1. bilayer SnTe2: ML-r2SCAN+rVV10 (remark: this method failed a lab check) work of separation 0.32 J/m²
2. bilayer AlRhSe4: ML-r2SCAN+rVV10 (remark: this method failed a lab check) work of separation 0.35 J/m²
3. bilayer LuTe3: ML-r2SCAN+rVV10 (remark: this method failed a lab check) work of separation 0.39 J/m²
4. bilayer Sb5P2Se4: ML-r2SCAN+rVV10 (remark: this method failed a lab check) work of separation 0.35 J/m²
5. bilayer Bi2Te2Se: ML-r2SCAN+rVV10 (remark: this method failed a lab check) work of separation 0.29 J/m²
6. bilayer B2S2O9: ML-r2SCAN+rVV10 (remark: this method failed a lab check) work of separation 0.24 J/m²
7. bilayer PtI2: ML-r2SCAN+rVV10 (remark: this method failed a lab check) work of separation 0.31 J/m²
8. bilayer Mg2Ga2Se5: ML-r2SCAN+rVV10 (remark: this method failed a lab check) work of separation 0.25 J/m²
9. bilayer Sn2CoO2Br2: ML-r2SCAN+rVV10 (remark: this method failed a lab check) work of separation 0.27 J/m²
10. bilayer NbWTe4: ML-r2SCAN+rVV10 (remark: this method failed a lab check) work of separation 0.38 J/m²
11. bilayer Ti5As2Te4: ML-r2SCAN+rVV10 (remark: this method failed a lab check) work of separation 0.38 J/m²
12. bilayer CaMgP2Se6: ML-r2SCAN+rVV10 (remark: this method failed a lab check) work of separation 0.22 J/m²
13. bilayer NbRuS4: ML-r2SCAN+rVV10 (remark: this method failed a lab check) work of separation 0.37 J/m²
14. bilayer TeS2: ML-r2SCAN+rVV10 (remark: this method failed a lab check) work of separation 0.28 J/m²
15. bilayer Ta2WSe7: ML-r2SCAN+rVV10 (remark: this method failed a lab check) work of separation 0.35 J/m²
16. bilayer Tb2TeSe2: ML-r2SCAN+rVV10 (remark: this method failed a lab check) work of separation 0.29 J/m²